Learned estimates of DFT results for possibly hypothetical materials (not simulated directly):

Q: What does ML-DFT-r2SCAN give for cubic Ti6IrCu (space group F4132)?
A: The plasma frequency is 2.0 eV.

Task: estimate the ML-DFT-r2SCAN result for HfLaNb2 (space group Cmm2).
Answer: plasma frequency 3.9 eV

Task: estimate the ML-DFT-r2SCAN result for monoclinic Mg8IrAg2 (space group C2/m).
Answer: plasma frequency 5.5 eV

Q: What does ML-DFT-r2SCAN give for trigonal Zn6Ga16Cu9As8 (space group P3m1)?
A: The plasma frequency is 3.7 eV.

Q: What does ML-r2SCAN+rVV10 give for tetragonal La3NiSb (space group P4/nmm)?
A: The plasma frequency is 2.7 eV.

Task: estimate the ML-DFT-r2SCAN result for tetragonal Sc2ZrGeC (space group P4/mmm).
Answer: plasma frequency 4.0 eV

Q: What does ML-DFT-r2SCAN give for orthorhombic CaLaGe (space group Pmma)?
A: The plasma frequency is 1.4 eV.

Task: estimate the ML-DFT-r2SCAN result for orthorhombic Mg5S6B (space group Immm).
Answer: plasma frequency 1.9 eV

Q: What does ML-DFT-r2SCAN give for rhombohedral Mg3Sn12Pt2Rh4 (space group R-3m)?
A: The plasma frequency is 3.9 eV.

Q: What does ML-DFT-r2SCAN give for hexagonal Mn4CuAlC2 (space group P-6m2)?
A: The plasma frequency is 2.3 eV.

Q: What does ML-DFT-r2SCAN give for Ca2Zr5In6Ge2Bi3 (space group Cmce)?
A: The plasma frequency is 2.5 eV.

Task: estimate the ML-DFT-r2SCAN result for orthorhombic Ir2Rh5Zn (space group Pbam).
Answer: plasma frequency 4.2 eV

Task: estimate the ML-DFT-r2SCAN result for rhombohedral Re24NiAs12Ir9Au2 (space group R3).
Answer: plasma frequency 1.6 eV

Q: What does ML-DFT-r2SCAN give for hexagonal Hf4Si4NiOs (space group P63mc)?
A: The plasma frequency is 2.2 eV.

Task: estimate the ML-DFT-r2SCAN result for orthorhombic Ca3Au5Al6 (space group Pmmn).
Answer: plasma frequency 4.0 eV

Q: What does ML-DFT-r2SCAN give for rhombohedral Mg4NiAg2 (space group R-3m)?
A: The plasma frequency is 5.7 eV.

Q: What does ML-DFT-r2SCAN give for hexagonal Ca6InNi5Sn3Pd (space group P-62m)?
A: The plasma frequency is 3.3 eV.

Task: estimate the ML-DFT-r2SCAN result for hexagonal ZrTi2In2GaCu3 (space group P63/mmc).
Answer: plasma frequency 2.2 eV

Task: estimate the ML-DFT-r2SCAN result for orthorhombic ScPtAl (space group Cmcm).
Answer: r2SCAN plasma frequency 4.2 eV

Q: What does ML-DFT-r2SCAN give for Y2CuIn3 (space group P3m1)?
A: The plasma frequency is 2.1 eV.

Q: What does ML-DFT-r2SCAN give for Ba3Sr2Ni5Sn5 (space group P-43m)?
A: The plasma frequency is 2.3 eV.

Q: What does ML-DFT-r2SCAN give for tetragonal In18Ga4Sn3Ru3 (space group I4/mmm)?
A: The plasma frequency is 3.4 eV.

Task: estimate the ML-DFT-r2SCAN result for cubic TaZrNiAl (space group F-43m).
Answer: plasma frequency 2.2 eV

Task: estimate the ML-DFT-r2SCAN result for tetragonal Cu2AuAlS4 (space group I-42m).
Answer: plasma frequency 2.9 eV